Machine-learning estimates, not calculations

C49 ZrSi₂ (010) covered by CrSi2-type NbGe₂ (0001) by estimated r²SCAN+rVV10 => work of separation 3.2 J/m²
Fm-3m PbF2(110) on P-4m2 InGaAs2(100) [zincblende (110)] by estimated r²SCAN+rVV10 => work of separation 0.81 J/m²
tetragonal Pd₄Se (100) covered by inverse perovskite Ti₃InN (111) by estimated r²SCAN+rVV10 => work of separation 4.59 J/m²
Pm-3m Ni3Ge(100) on Pm-3m YAg(100) by estimated r²SCAN+rVV10 => work of separation 4.36 J/m²
tetragonal MgF₂ (100) covered by tetragonal CaO₂ (001) by estimated r²SCAN+rVV10 => work of separation 0.27 J/m²
tetragonal FePt (101) covered by orthorhombic V₂B₃ (111) by estimated r²SCAN+rVV10 => work of separation 3.66 J/m²
R-3m RbNdS2(10-14) on F-43m InSb(110) by estimated r²SCAN+rVV10 => work of separation 0.37 J/m²
W₅Si₃ (101)–Hf (0001) interface by estimated r²SCAN+rVV10 (remark: this method has passed no lab check, and failed one on pairs that react) => work of separation 4.52 J/m²
Pm-3m BaNbO3(100) on I-42m Cu2CdSiTe4(001) by estimated r²SCAN+rVV10 (remark: this method failed a lab check: work of separation) => work of separation 0.95 J/m²
cubic LaN (100) covered by pyrochlore Bi₂Ir₂O₇ (100) by estimated r²SCAN+rVV10 (remark: this method failed a lab check: work of separation) => work of separation 1.8 J/m²
tetragonal HgCdTe₂ (001) [zincblende (100)] covered by tetragonal Zr₂Si (001) by estimated r²SCAN+rVV10 (remark: this method failed a lab check: work of separation) => work of separation 2.19 J/m²
tetragonal HfH₂ (101) covered by hexagonal Ti (101̄0) by estimated r²SCAN+rVV10 => work of separation 3.4 J/m²
cubic Ba₂MgWO₆ (111) covered by CaF2-type NiSi₂ (111) by estimated r²SCAN+rVV10 (remark: this method failed a lab check: work of separation) => work of separation 1.31 J/m²
orthorhombic BaSiN₂ (010) covered by hexagonal GaN (112̄0) by estimated r²SCAN+rVV10 => work of separation 0.6 J/m²
tetragonal TaO₂ (100) covered by cubic PrB₆ (111) by estimated r²SCAN+rVV10 => work of separation 1.6 J/m²
tetragonal BaWO₄ (101) covered by rhombohedral MgPdF₆ (011̄2) by estimated r²SCAN+rVV10 => work of separation 0.39 J/m²